Estimated by a model fitted to DFT

formula & space group & case & method & result \\
\hline
orthorhombic YF3 & - & S_F with a neighbouring V_F in charge state +2 & ML-predicted HSE06 & migration barrier 1.28 eV \\
3C-SiC & - & +2 state of vacancy-mediated Zn_C (V_C partner) & estimated r2SCAN & migration energy 4.89 eV \\
ZnO & - & Ba interstitial, q = +2, wurtzite & ML-estimated HSE06 & long-range migration barrier 0.75 eV \\
anatase TiO2 & - & Fe interstitial in the 0 charge state & estimated r2SCAN & kinetic barrier to long-range diffusion 0.8 eV \\
SiO2 & P3221 & Fe migration by the interstitial mechanism, α-quartz, charge +3 & estimated HSE06 & kinetic barrier to long-range diffusion 0.24 eV \\
YOF & R-3m & diffusing Ar interstitials in the 0 charge state, rhombohedral & ML-estimated r2SCAN & migration enthalpy 1.39 eV \\
HfO2 & - & N_O–V_O pair carrying total charge -1, monoclinic & ML-HSE06 & migration barrier 3.17 eV \\
ZnTe & - & diffusing Mo interstitials, q = +1, zinc-blende & ML-r2SCAN & kinetic barrier to long-range diffusion 1.01 eV \\
C54 TiSi2 & - & Te substituting Si and migrating via a Si vacancy & ML-predicted r2SCAN & energy barrier for diffusion (excluding formation) 1.25 eV \\
HfSiO4 & I41/amd & interstitial antimony diffusion, zircon-type, charge +5 & surrogate HSE06 & energy barrier for diffusion (excluding formation) 1.85 eV \\
Al2O3 & R-3c & +1 state of As_int, corundum & surrogate r2SCAN & migration energy 2.15 eV \\
Ir & - & Te_Ir + V_Ir complex, fcc & surrogate r2SCAN & migration energy 2.46 eV \\